Machine-learning estimates, not calculations

{"compound": "Fm-3m Pd(111) on Im-3m V(111)", "method": "surrogate r2SCAN+rVV10", "work of separation [J/m²]": 5.15}
{"compound": "TiAl(101)/YSb(100)", "method": "surrogate r2SCAN+rVV10", "work of separation [J/m²]": 1.73}
{"compound": "TmMg(100)/Rh(111)", "method": "surrogate r2SCAN+rVV10", "work of separation [J/m²]": 4.45}
{"compound": "Ti2AlN(0001)/InNbO4(010)", "method": "surrogate r2SCAN+rVV10", "remark": "this method failed a lab check: work of separation", "work of separation [J/m²]": 3.9}
{"compound": "SrO(100)/NaCl(100)", "method": "surrogate r2SCAN+rVV10", "work of separation [J/m²]": 0.36}
{"compound": "V2C(010)/SrIn2O4(001)", "method": "surrogate r2SCAN+rVV10", "remark": "this method failed a lab check: work of separation", "work of separation [J/m²]": 2.6}
{"compound": "Pb(001) on Ca-ended CaZrO3(010) (orthorhombic perovskite structure)", "method": "surrogate r2SCAN+rVV10", "remark": "this method failed a lab check: a work of adhesion's change between two substrates", "work of separation [J/m²]": 0.55}
{"compound": "Y(0001) on Ni2Si(101)", "method": "surrogate r2SCAN+rVV10", "remark": "this method has passed no lab check, and failed one on pairs that react", "work of separation [J/m²]": 3.63}